Properties predicted by machine learning for known or invented materials (not first-principles results)

Compound, Symmetry, System, Theory, Remark, Transition level above valence band (0/-1) [eV]
Cs3ClO5, Cmcm, Ba on Cs's site, ML-HSE, further charges may be stable, 4.0
Cd2HgAs4SeS5, Cmc21, V_Se defect, ML-r2SCAN+rVV10 with HSE06 band edges, further charges may be stable, 1.6
Be4Te3Se, P-4m2, Ta_Te defect, ML-HSE, further charges may be stable, 1.3
Zn2SeS, R3m, Zn_Se defect, ML-HSE, further charges may be stable, 2.3
Ca3AlP3, Pnma, Co on Al's site, ML-r2SCAN with HSE06 band edges, further charges may be stable, 0.6
TbSb3Se6, P21/m, V_Sb defect, ML-HSE, further charges may be stable; 4f levels left out, 0.0
Ca3ZnO4, P-43m, N_O defect, ML-HSE, further charges may be stable, 2.5
K4ThMo4O16, Pbcm, K vacancy, ML-r2SCAN with HSE06 band edges, further charges may be stable, 1.3
Tl2NiGeO5, P21, Sb on O's site, ML-r2SCAN with HSE06 band edges, further charges may be stable, 1.1
PbAl2S4, P4/nnc, V_S defect, ML-DD-RSH-CAM, further charges may be stable, 3.0
SnTe3O8, Ia-3, Sb_Te defect, ML-DD-RSH-CAM, further charges may be stable, 2.3
Ca2CdBr6, C2/m, Sn_Cd defect, ML-HSE, further charges may be stable, 3.8
anti-bixbyite Be3P2, -, Ga_Be defect, ML-r2SCAN with HSE06 band edges, further charges may be stable, 1.5
Ga2O3, C2/m, Mg_Ga defect, ML-HSE, further charges may be stable, 0.8
AgCd2GaS4, I-42m, Mg_Ga defect, ML-r2SCAN with HSE06 band edges, further charges may be stable, 0.3
ThOSe, P4/nmm, Y on Th's site, ML-r2SCAN with HSE06 band edges, further charges may be stable, 0.0
K3BP2, P21/c, Dy_K defect, ML-r2SCAN with HSE06 band edges, further charges may be stable; 4f levels left out, 2.3
InGaAs2, I-42d, Ni on Ga's site, ML-r2SCAN+rVV10 with HSE06 band edges, further charges may be stable, 0.3
GeSiS3, P21/c, N_S defect, ML-r2SCAN+rVV10 with HSE06 band edges, further charges may be stable, 0.8
Ba2Zn3Se5, Pca21, V_Ba defect, ML-r2SCAN with HSE06 band edges, further charges may be stable, 0.5
ZnSiP2, I-42d, Se on P's site, ML-r2SCAN with HSE06 band edges, further charges may be stable, 2.0
KAu3GeS4, C2/c, K vacancy, ML-r2SCAN+rVV10 with HSE06 band edges, further charges may be stable, 0.1
GaAlSb2, P-4m2, Ni_Al defect, ML-HSE, further charges may be stable, 0.1
GeSe2, P21/c, As on Se's site, ML-HSE, further charges may be stable, 1.4
CaTiTeO6, P312, Cu_Ti defect, ML-r2SCAN with HSE06 band edges, further charges may be stable, 2.3
LiPrO2, P21/c, N_O defect, ML-HSE, further charges may be stable; 4f levels left out, 2.0
MgB4O7, Pmn21, Fe_Mg defect, ML-HSE, further charges may be stable, 6.2
Fe2Cu2Se3S, Pnma, Sn_Fe defect, ML-DD-RSH-CAM, further charges may be stable, 1.3
BaGe2O5, Cmce, F_O defect, ML-HSE, further charges may be stable, 3.8
SrMgB14, Imma, V_Sr defect, ML-r2SCAN with HSE06 band edges, further charges may be stable, 0.7
InAl2As3, Cc, Ge_In defect, ML-HSE, further charges may be stable, 1.9
LiAl3As2Se2, P-4m2, Ga on As's site, ML-r2SCAN with HSE06 band edges, further charges may be stable, 1.2